Properties predicted by machine learning for materials that may not exist:

Y hopping between interstitial positions in yttrium nitride [Fm-3m] (ion charge: 3, path: the easiest) was studied in ML-r2SCAN on a learned potential's paths, where its migration barrier equals 1.29 eV.

Within ML-r²SCAN, BaCo₄As₂ [P4₂/mnm] is found to have a free-carrier plasma frequency of 2.73 eV.

Within ML-HSE06 + spin-orbit coupling, the Zn₀.₆₂₅Cd₀.₃₇₅S₀.₃₇₅Te₀.₆₂₅–AlAs heterointerface, (001) orientation, at the in-plane lattice constant of InP (remark: this method failed a lab check) is found to have a barrier height for holes going from Zn₀.₆₂₅Cd₀.₃₇₅S₀.₃₇₅Te₀.₆₂₅ to AlAs of 0.12 eV.

Cs2Pd3Se4 [Fmmm] was studied in ML-r²SCAN, where its compression modulus equals 20.1 GPa.

RbZnP₃O₉ [R32] was studied in ML-r²SCAN, where its r2SCAN high-frequency relative permittivity equals 2.44.

Within ML-HSE06, TlSn(SeO₄)(OH) [P2₁/m] is found to have an electronic contribution to the dielectric constant of 3.41.

HfTaNb₂Cu₈ [Immm] was studied in ML-r²SCAN, where its estimated energy gap equals 0.00 eV.

Within ML-r²SCAN, a (210)-oriented surface of TlRbMgZnTe₄ [P-42c] is found to have a surface formation energy of 0.28 J/m^2.